Output of a DFT surrogate for known or invented materials (not first-principles results).

TlCu2AsS4 (space group I-42m), neutral As vacancy, As-rich | ML-r2SCAN+rVV10 | ΔEf 1.86 eV
PtMn3N (space group R-3c, #167), V_{N}^{0} center, N-rich limit | ML-r²SCAN | ΔEf 1.77 eV
Sn2Lu5BO13 (space group Pm, #6), V_{O}^{0} center, O-rich limit | ML-r²SCAN | ΔEf 3.72 eV
CuZnTiP3O12 (space group R3c, #161), V_{O}^{0} center, O-rich limit | ML-r²SCAN | ΔEf 1.32 eV
Ag2CdTiTe2S2 (space group C2), neutral Te vacancy, Te-rich | ML-r²SCAN | ΔEf 1.92 eV
Sc2RhSi3 (space group P63/mmc), neutral Si vacancy, Si-rich | ML-r²SCAN | ΔEf 2.16 eV
MgMnSi2Sn2O10 (space group P-1, #2), V_{Mg}^{0} center, Mg-rich limit | ML-r²SCAN | ΔEf 6.33 eV
Ca5NiO6 (space group C2/m), neutral O vacancy, O-rich | ML-r2SCAN+U | ΔEf 6.33 eV
WTiGe2Sb2 (space group P4mm, #99), V_{W}^{0} center, W-rich limit | ML-r²SCAN | ΔEf 1.33 eV
TmOS2 (space group Fd-3m), neutral S vacancy, S-rich | ML-r²SCAN | ΔEf -0.17 eV
Na2PaUO6 (space group P21/c), neutral O vacancy, O-rich | ML-r²SCAN | ΔEf 5.70 eV
MnCaSe2 (space group P4/mmm, #123), V_{Se}^{0} center, Se-rich limit | ML-r2SCAN+rVV10 | ΔEf 4.15 eV
Au2Pt3MgCl2 (space group P-1, #2), V_{Pt}^{0} center, Pt-rich limit | ML-r²SCAN | ΔEf 0.94 eV
Li12Nb9V4BO40 (space group R3), neutral O vacancy, O-rich | ML-HSE | ΔEf 3.91 eV
Mg3CdSe4 (space group P-4m2, #115), V_{Mg}^{0} center, Mg-rich limit | ML-r2SCAN+rVV10 | ΔEf 5.64 eV
GeO2 (space group Pbca), neutral O vacancy, O-rich | ML-r²SCAN | ΔEf 4.54 eV
Ga2Ni3SnB2O12 (space group P21/c), neutral O vacancy, O-rich | ML-r²SCAN | ΔEf 1.80 eV
TiGa4O8 (space group C2/m, #12), V_{O}^{0} center, O-rich limit | ML-HSE | ΔEf 4.33 eV
ZnCaSrBa2 (space group Cmc2_1, #36), V_{Zn}^{0} center, Zn-rich limit | ML-r2SCAN+rVV10 | ΔEf 0.45 eV
GaFeY4 (space group P-1, #2), V_{Ga}^{0} center, Ga-rich limit | ML-r²SCAN | ΔEf 2.15 eV
K3Sc3TcO8 (space group R-3m), neutral O vacancy, O-rich | ML-r²SCAN | ΔEf 5.62 eV
VNbO5 (space group Pnma, #62), v_{O}^{0} center, O-rich limit | ML-r²SCAN | ΔEf 3.99 eV
CuYS2 (space group I-42d, #122), V_{Y}^{0} center, Y-rich limit | ML-r2SCAN+rVV10 | ΔEf 6.52 eV
TiZr5N4 (space group Cm, #8), V_{N}^{0} center, N-rich limit | ML-r²SCAN | ΔEf 3.87 eV
P2Ir2O7 (space group Fd-3m), neutral P vacancy, P-rich | ML-r²SCAN | ΔEf 2.05 eV
Sr3Pr6Cu8Si33Os9 (space group Cm, #8), V_{Pr}^{0} center, Pr-rich limit | ML-r²SCAN | ΔEf 4.74 eV
AgMgAc2As2O2 (space group P-4m2, #115), V_{O}^{0} center, O-rich limit | ML-r²SCAN | ΔEf 5.93 eV
AlRu6Si (space group C2/m, #12), V_{Ru}^{0} center, Ru-rich limit | ML-r²SCAN | ΔEf 1.29 eV
RhLaGdSi3 (space group Fmmm, #69), V_{Rh}^{0} center, Rh-rich limit | ML-r²SCAN | ΔEf 2.61 eV
Zr2SiN (space group P63/mmc), neutral Si vacancy, Si-rich | ML-r²SCAN | ΔEf 1.55 eV
AlK6O3 (space group C2/m, #12), V_{O}^{0} center, O-rich limit | ML-r²SCAN | ΔEf 5.11 eV
BiPt15Ti4 (space group R-3m, #166), V_{Pt}^{0} center, Pt-rich limit | ML-r²SCAN | ΔEf 0.69 eV